The numbers that follow are not calculations or measurements: all are machine-learned estimates of what the specified method would give. Some random noise has been added.

Our ML-estimated r2SCAN estimate of the interfacial work of separation for Sn(100) on LaGaO3(120) (orthorhombic perovskite structure) with Cr impurities at 6.8e14 cm⁻² between them (remark: not checked against measurements) is 1.18 J/m2.
ML-estimated HSE06 predicts the neutral binding energy (referenced to the two isolated neutral defects, positive if pairing is favoured) for one F atom in place of a host C atom directly beside an extra Nb atom between lattice sites in 4H-SiC to be about 3.72 eV.
Property: interfacial segregation energy; system: substitutional Te at an interface site in the Yb/Si(110) stack (remark: an idealized interface); ML-estimated r2SCAN value: -2.38 eV.
Modelling the W(110)-on-SiO2(111) (α-cristobalite structure) interface carrying S at an areal density of 11.4 nm^-2 (remark: this method failed a lab check: a work of adhesion's change between two substrates) with ML-estimated r2SCAN+rVV10, one finds that the relaxed work of adhesion is 0.37 J/m².
Entry for Mo substituting for Y next to substitutional S on the O site in Y2O3: ML-estimated HSE06 pair binding strength (energy by which the neutral pair lies below its separate neutral constituents) = 1.03 eV.
The table lists the ML-estimated r2SCAN dopant segregation energy (positive if the dopant prefers the semiconductor interior to every interface site) for a single Co interstitial located at the Si(001)/amorphous HfTiO4 boundary (remark: an idealized interface; a learned potential made the glass) as -0.3 eV.
The ML-estimated HSE06 value of the neutral-pair binding energy for a pair of adjacent defects in 3C-SiC comprising the Pd interstitial and one Sc atom in place of a host Si atom is 2.3 eV.
The value we adopt for the ML-estimated HSE06 binding energy (separated minus paired, all defects neutral) of the Bi-on-S substitution next to one P atom in place of a host W atom in WS2 (P63/mmc) is about 1.2 eV.
The short answer is that the ML-estimated HSE06 binding energy (energy released when two neutral defects form a neutral pair) for Si containing an interstitial vanadium atom and N on the Si sublattice as nearest neighbours is 2.1 eV.
